{"formula": "non-crystalline 71In2O3–29Y2O3 (mol%)", "xc": "ML-r²SCAN+rVV10", "remark": "a learned potential made the glass", "density [g/cm^3]": 6.4}
{"formula": "CdS0.0625Se0.9375/In0.6875Al0.3125As on InP(001)", "xc": "ML-HSE06 with spin–orbit coupling", "remark": "this method failed a lab check", "valence band offset E_v(CdS0.0625Se0.9375) − E_v(In0.6875Al0.3125As) [eV]": -0.6}
{"formula": "orthorhombic CsRbPdF4", "sg": "Pmmm", "xc": "ML-r2SCAN", "enthalpy of formation [eV atom⁻¹]": -2.4}
{"formula": "cubic Sr6RuO8", "sg": "Fm-3m", "xc": "ML-PBEsol+U", "static dielectric constant ε_0": 15}